Formula	Space group	Theory	Remark	Result
tetragonal La3ScIn4Ga4	P-4m2, tetragonal	ML-r2SCAN	-	total DOS at the Fermi energy 0.460 per eV per atom
Pb(001) on NaF(110) (rock salt structure)	-	ML-r²SCAN+rVV10	this method failed a lab check	effective work of adhesion min(W_sep, 2γ_metal) 0.318 J/m²
monoclinic La4RhMgPt2	P2/m, monoclinic	ML-r2SCAN	-	elastic stiffness C44 21.7 GPa
tetragonal SmCu2Ga2	P4/nmm, tetragonal	ML-r2SCAN	-	elastic stiffness C66 39.5 GPa